formula, symmetry, system, theory, remark, result
tetragonal Sr3Ti2O7(001) grown on trigonal Hf2N2S(0001), -, -, ML-r2SCAN+rVV10, this method failed a lab check, work of separation 1.25 J/m²
Cu4MnFeO6, Cm, -, ML-r2SCAN+U, -, energy of formation -1.17 eV/atom
AlP–Al0.6875Ga0.3125As0.5625P0.4375 heterointerface grown on In0.5625Ga0.4375As(110), -, -, ML-HSE06+SOC, this method failed a lab check, electron barrier from the first layer into the second 0.21 eV
MgCr5S8, I-4m2, -, ML-r²SCAN, -, bulk modulus 84 GPa
tetragonal BaZrN2(001)/cubic CaS(100), -, -, ML-r2SCAN+rVV10 with HSE06 band edges, -, valence offset (film less substrate) 0.71 eV
MgAs2, C2/c, "Mg vacancy, in the growth that favours it most", ML-r2SCAN with HSE06 band edges, further charges may be stable, formation energy with Fermi level in mid gap 1.94 eV
KMgScTeO6, P21, -, ML-r²SCAN, -, energy of formation -2.37 eV/atom
Ca2GaAs, Amm2, -, ML-r²SCAN, -, plasma frequency 2.38 eV
Lu3Si5 on InGaP2(001), -, -, ML-r2SCAN with HSE06 band edges, this method failed a lab check, electron barrier 0.56 eV
"(Ga,Ti)Ox-inserted amorphous SiO2/HfO2 (inserted cations: 75% Ga, 25% Ti)", -, -, ML-r²SCAN, a learned potential made the glass; this method failed a lab check; the HfO2 is largely crystalline, threshold shift 0.108 V
MgZnInAuS4, P1, substitutional Ho on the Zn site, ML-HSE, further charges may be stable; 4f levels left out, transition level above valence band (+1/0) 2.12 eV
OsO2 on InGaP2(110), -, -, ML-r2SCAN with HSE06 band edges, this method failed a lab check, electron barrier 0.80 eV